Calculated results with some random noise added

HfO2 [Pca21], interstitial Ag atom in the +1 charge state, polar orthorhombic by approximate r2SCAN => migration barrier (along [0 0 1]) 1.35 eV
wurtzite ZnO, single F atom replacing O paired with Ag substituting for Zn at nearest-neighbour distance by approximate HSE06 => neutral binding energy 2.21 eV
sinoite (Si2N2O), complex of a boron atom occupying a silicon site and the nitrogen vacancy by approximate HSE06 (remark: B_Si–v_N(+2) can rearrange into a lower defect; B_Si–v_N can rearrange into a lower defect) => +2/0 transition level relative to the CBM (downward) 6.08 eV
CuAu-I ordered InGaAs2, vacancy on the Ga site, an ordered alloy by approximate HSE06 (remark: v_Ga can rearrange into a lower defect) => (-2/-3) level measured from the valence band maximum 0.66 eV
zinc-blende GaAs [F-43m], substitutional nitrogen on the arsenic sublattice next to sulfur at an arsenic site by approximate HSE06 (remark: the host may rearrange around N_As–S_As(-1)) => binding energy (positive if they attract) (Fermi level at the conduction band's bottom) 0.03 eV
wurtzite GaN, scandium at a gallium site beside a cadmium atom occupying a gallium site by approximate HSE06 => neutral binding energy 0.53 eV
AlN, O on interstitial sites with charge 0, wurtzite by approximate HSE06 => migration barrier (in all three dimensions) 2.08 eV
β-Ga2O3, C occupying one O site as a nearest neighbour of the C_O substitutional defect by approximate HSE06 (remark: C_O–C_O(+6) may not be converged; C_O–C_O(+4) may not be converged; the host may rearrange around C_O–C_O(+4); the host may rearrange around C_O–C_O(+6)) => transition level above valence band (+6/+4) 0.29 eV